Learned estimates of DFT results for real and hypothetical materials

When monoclinic diarsenic pentaselenide [C2/c] is calculated with ML-hybrid DFT (HSE06), the predicted energy gap is 1.48 eV. When tetragonal IrOVY [P4/nmm] is calculated with ML-hybrid DFT (HSE06), the predicted energy gap is 0.00 eV. We ran ML-hybrid DFT (HSE06) on triclinic C9H16N2O3 [P-1] and found that its predicted energy gap is 5.78 eV. We ran an ML model of an optimally tuned hybrid with spin-orbit coupling on triclinic BaSe2Zn [P-1] and found that its predicted energy gap is 3.23 eV. When orthorhombic Bi2La2Se3Te3 [Fddd] is calculated with ML-HSE06 with spin-orbit coupling, the predicted energy gap is 0.73 eV. We ran ML-hybrid DFT (HSE06) on PtNb8O21 [P2/c] and found that its predicted energy gap is 2.04 eV. We ran ML-hybrid DFT (HSE06) on tetragonal ordered CaTe0.8S0.2 [I4/mmm] and found that its predicted energy gap is 2.19 eV. When monoclinic CsGeSbTe3 [P2_1/m] is calculated with ML-hybrid DFT (HSE06), the predicted energy gap is 1.02 eV. We ran ML-hybrid DFT (HSE06) on rhombohedral InLa2MoO6 [R-3m] and found that its predicted energy gap is 2.11 eV. When triclinic AsNdO6RaSr [P-1] is calculated with ML-hybrid DFT (HSE06) (remark: 4f levels left out), the predicted energy gap is 5.30 eV. We ran ML-DD-r2SCANH with spin-orbit coupling on orthorhombic strontium dihydroxide [Pnma] and found that its predicted energy gap is 8.19 eV. When cubic Ba2LiO6Re [Fm-3m] is calculated with an ML model of an optimally tuned hybrid with spin-orbit coupling, the predicted energy gap is 3.75 eV. We ran ML-hybrid DFT (HSE06) on monoclinic CrGeS5Te2Th6 [C2/m] and found that its predicted energy gap is 0.00 eV. We ran ML-hybrid DFT (HSE06) on tetragonal As6O8Pt3Sn6W [P4/mmm] and found that its predicted energy gap is 0.00 eV. We ran ML-QSGW on TlAgHg2Se4 [Pmn21] and found that its predicted energy gap is 0.34 eV. When trigonal Ca3H15N7 [P3m1] is calculated with ML-hybrid DFT (HSE06), the predicted energy gap is 4.10 eV.